Surrogate-model predictions

surrogate HSE06 gives the nearest-neighbour configuration of a single Be interstitial and Ge occupying one Si site in α-quartz SiO2 a reaction energy gain for Ge_Si(0) + Be_i(+2) → Ge_Si–Be_i(+2) of 0.1 eV.
ML-estimated HSE06 gives an extra, interstitial oxygen atom beside copper at a germanium site in α-quartz GeO2 (P3121) a binding energy (positive if they attract) (Cu_Ge(-2) + O_i(0) → Cu_Ge–O_i(-2)) of 1.45 eV.